Surrogate-model predictions

With surrogate r²SCAN+rVV10, we obtain for Sr(001)/B-terminated ReB2(0001) (remark: this method has passed no lab check, and failed one on pairs that react) a reversible work per unit area to separate the interface into two free surfaces of 2.2 J/m².

Calculations on orthorhombic AuSn4(001) deposited on cubic MgPd(110) with surrogate r²SCAN+rVV10 yield a work per unit area to separate the interface into two free surfaces of 1.7 J/m².

With surrogate r²SCAN+rVV10, we obtain for cubic LaRu2(100) deposited on hexagonal NbB2(0001) a work per unit area to separate the interface into two free surfaces of 4.4 J/m².

Calculations on C49 ZrSi2(010) deposited on L-Mg2NF(001) with surrogate r²SCAN+rVV10 (remark: this method failed a lab check: work of separation) yield a work per unit area to separate the interface into two free surfaces of 1.3 J/m².

Calculations on α-Tl(0001) deposited on tetragonal TiAl(001) with surrogate r²SCAN+rVV10 yield a work per unit area to separate the interface into two free surfaces of 2.3 J/m².

Calculations on tetragonal MoO2(100) deposited on cubic V3Sn(110) with surrogate r²SCAN+rVV10 yield a work per unit area to separate the interface into two free surfaces of 4.2 J/m².

Calculations on rhombohedral RbYS2(10-14) deposited on orthorhombic SnS(100) with surrogate r²SCAN+rVV10 yield a work per unit area to separate the interface into two free surfaces of 0.4 J/m².

Calculations on orthorhombic V3B4(001) deposited on body-centered cubic Na(110) with surrogate r²SCAN+rVV10 yield a work per unit area to separate the interface into two free surfaces of 1.1 J/m².